Estimates from a network trained on simulations for possibly hypothetical materials (not first-principles results):

We ran ML-DFT-HSE06 on Nd<sub>10</sub>Mg<sub>2</sub>Cd<sub>3</sub>Sn<sub>4</sub>Ge<sub>6</sub> (space group Pmmm) (remark: 4f levels left out) and found that its estimated band-gap energy is 0.00 eV.